formula, space group, system, functional, remark, result
Ba2La2Cu2Ti2O11, #123, -, ML-DFT (r2SCAN), without LO-TO splitting, maximum zone-center phonon frequency (no LO-TO splitting) 744 1/cm
Ni2GaAl, #123, -, ML-DFT (r2SCAN), -, shear modulus μ 69 GPa
ThCd3As2Te2, R3m, -, ML-DFT (r2SCAN), -, ε∞ (r2SCAN) 10
MoCuFe2, #123, -, ML-DFT (r2SCAN), -, estimated VBM–CBM gap 0.0 eV
bcc Co, -, dilute-limit Nb incorporation, ML-DFT (r2SCAN), -, ΔH_sol (elemental solute reference) 0.0 eV
VReAsO8, #14, -, ML-DFT (r2SCAN), -, hole effective mass 9 m₀
rutile-type SnO2(110) with a Nb(110) overlayer, -, -, ML-r2SCAN+rVV10 with HSE06 band edges, -, barrier height ΦBn -0.5 eV
LiSmSi, #166, -, "ML-r2SCAN, from the Fermi surface", -, mean intraband plasma frequency 1.1 eV
Al3IrTe6, #163, -, ML-r2SCAN+rVV10, -, formation energy from the elements -0.4 eV per atom
LaCeO2S (0001), #156, -, ML-r2SCAN+D4, -, ionization energy 2.7 eV
FeGe2 (10-11), #194, -, ML-DFT (r2SCAN), -, WF 4.6 eV
Y2Ag3Zn5, Ibam, -, ML-DFT (r2SCAN), -, bulk modulus B0 84 GPa
YbGeF5, P1, -, ML-DFT (r2SCAN), -, estimated VBM–CBM gap 0.4 eV
WS2, #194, "interstitial W, in the growth that favours it most", ML-r2SCAN+rVV10 with HSE06 band edges, further charges may be stable, formation energy for EF in the middle of the band gap 4.9 eV
cubic MgAl2O4(100) deposited on cubic ZnAl2O4(100), -, -, ML-r2SCAN+rVV10 with HSE06 band edges, -, VBM of MgAl2O4 relative to ZnAl2O4 -0.4 eV
a-(SnO2)0.79(MgO)0.15(ZnO)0.06, -, -, ML-r2SCAN+rVV10, a learned potential made the glass, volumetric mass density 6.2 g/cm^3
"K0.5Ag0.5SbO3–K0.5Ag0.5NbO3 heterointerface, (001) orientation, at the in-plane lattice constant of LSAT", -, -, an ML model of a dielectric-dependent hybrid + spin-orbit coupling, this method failed a lab check, CBM of K0.5Ag0.5NbO3 relative to K0.5Ag0.5SbO3 1.3 eV
V3Rh2Pd3, #71, -, ML-DFT (r2SCAN), -, plasma frequency 3.0 eV
Cs2K4Rb2As4N9, #2, -, ML-r2SCAN+rVV10, -, estimated VBM–CBM gap 0.4 eV
Ce2Ag3Ga, #25, -, ML-DFT (r2SCAN), -, estimated VBM–CBM gap 0.0 eV
LaVO4, #141, interstitial H, ML-DD-RSH-CAM, further charges may be stable, (+/0) CTL above the VBM 3.6 eV
Hf, P63/mmc, dilute Mn solute, ML-DFT (r2SCAN), -, ΔH_sol (elemental solute reference) 0.4 eV
trigonal MgI2(0001) with a fcc Pt(100) overlayer, -, -, ML-r2SCAN+rVV10 with HSE06 band edges, this method failed a lab check, barrier height ΦBn 1.7 eV
ReRh/a-HfSiO4, -, -, ML-DFT (r2SCAN), a learned potential made the glass, work of separation W_sep without relaxation 1.0 J/m^2
Pd5As3, #25, -, ML-DFT (r2SCAN), -, average linear thermal expansivity at T = 300 K 14 ppm/K
MgMnVCr2O5, #160, -, ML-r2SCAN+U, -, estimated VBM–CBM gap 1.4 eV
NaBiCrMoO8, #82, -, ML-DFT (r2SCAN), -, hole effective mass 2.2 m₀
a-(GeO2)0.9(TiO2)0.1, -, -, ML-DFT (r2SCAN), a learned potential made the glass, formation energy E_f -2.2 eV per atom
AgAl5S8, #111, -, ML-r2SCAN+rVV10, -, effective mass of electrons 0.6 m₀
Al with Hf in solid solution (600 K), -, -, ML-DFT (r2SCAN), -, grain-boundary segregation free energy ΔG_seg -0.3 eV
Pd9Al2Sb, #123, "neutral Al vacancy, Al-rich", ML-DFT (r2SCAN), -, ΔEf 3.3 eV
Pm-3m MgAu(110) on C2/m AlNbO4(20-1), -, -, ML-r2SCAN+rVV10 with HSE06 band edges, this method failed a lab check, barrier height ΦBn 1.1 eV